Estimates, from a fitted model

For each compound: ML-estimated forbidden gap [eV]; ML-estimated Debye temperature [K]
TiFe0.2Pd0.8O3 = 1.16 500
Na3La2Ga3O9 = 4.21 399
CoI0.09Cl2.91 = 2.49 204
Al0.04In0.53Ga0.37B0.06As = 0.86 280
AgAsSe1.8S0.2 = 1.37 189
CuIn0.89Al0.11Se2 (copper indium aluminum selenide) = 1.12 226
Cu2CdGeS1.25Se2.75 = 1.54 246
ordered Mg0.4Cd0.2Hg0.4Te = 1.24 154
Na11Mg2Sb5 = 1.13 247
Li2H0.06Te0.94S3 = 2.03 262
Ba1.9Cd0.1NaClO6 = 4.16 355
La2TlNiPO7 = 3.30 363
CeV2FeO8 (cerium vanadium iron oxide) = 1.71 396
Ir0.05Te0.95O2 = 2.40 248
CsSc(TeO3)2 = 3.95 249
Cs4PbI1.8Cl4.2 = 3.73 114